| Formula | Symmetry | System | Method | Remark | Result |
|---|---|---|---|---|---|
| single-layer InSe supported on Bi(0001) | - | - | ML-r²SCAN+rVV10 with HSE06 band edges | this method failed a lab check | electron barrier 0.26 eV |
| AlGaSb2 | R3m | substitutional arsenic on the aluminum site (As_Al) | an ML model of the study of a defect (r²SCAN, against HSE06's band edges) | further charges may be stable | defect's formation energy in mid-gap, under the growth that favours it 1.80 eV |
| crystalline W3PdN4–a-ZrO2 interface | - | - | ML-r²SCAN | a learned potential made the glass | unrelaxed work of separation 2.06 J/m² |
| Ni(111) on top of LaGaO3(120) | - | - | ML-r²SCAN+rVV10 with HSE06 band edges | - | electron barrier 2.49 eV |